{"formula": "Mn3Cu on amorphous SiO2", "xc": "ML-r2SCAN meta-GGA", "remark": "a learned potential made the glass; this method failed a lab check", "effective work function [eV]": 4.15}
{"formula": "Ta3Co/a-SiO2 interface", "xc": "ML-r2SCAN meta-GGA", "remark": "a learned potential made the glass; this method failed a lab check", "effective work function [eV]": 4.02}
{"formula": "crystalline WNb on amorphous HfO2 with 7 O/nm² between them", "xc": "ML-r2SCAN meta-GGA", "remark": "a learned potential made the glass; this method failed a lab check", "effective work function [eV]": 4.25}
{"formula": "Ir3Mg on amorphous Al2O3", "xc": "ML-r2SCAN meta-GGA", "remark": "a learned potential made the glass; this method failed a lab check", "effective work function [eV]": 3.89}
{"formula": "crystalline Zr3AlC4 on amorphous HfSiO4", "xc": "ML-r2SCAN meta-GGA", "remark": "a learned potential made the glass; this method failed a lab check", "effective work function [eV]": 3.85}
{"formula": "largely disordered PtY/a-ZrO2 interface", "xc": "ML-r2SCAN meta-GGA", "remark": "a learned potential made the glass; this method failed a lab check", "effective work function [eV]": 3.52}
{"formula": "largely disordered PdTi/a-HfO2 interface, with 2 interfacial O atoms per nm²", "xc": "ML-r2SCAN meta-GGA", "remark": "a learned potential made the glass; this method failed a lab check", "effective work function [eV]": 3.83}
{"formula": "crystalline NbZr/a-Al2O3 interface", "xc": "ML-r2SCAN meta-GGA", "remark": "a learned potential made the glass; this method failed a lab check", "effective work function [eV]": 3.70}
{"formula": "AgCa on amorphous ZrO2 with 7 O/nm² between them", "xc": "ML-r2SCAN meta-GGA", "remark": "a learned potential made the glass; this method failed a lab check", "effective work function [eV]": 3.74}
{"formula": "Bi3Nb/a-ZrO2 interface", "xc": "ML-r2SCAN meta-GGA", "remark": "a learned potential made the glass; this method failed a lab check", "effective work function [eV]": 4.36}
{"formula": "Be3Ir on amorphous ZrO2", "xc": "ML-r2SCAN meta-GGA", "remark": "a learned potential made the glass; this method failed a lab check", "effective work function [eV]": 3.75}
{"formula": "Ti3Sb/a-ZrO2 interface", "xc": "ML-r2SCAN meta-GGA", "remark": "a learned potential made the glass; this method failed a lab check", "effective work function [eV]": 3.74}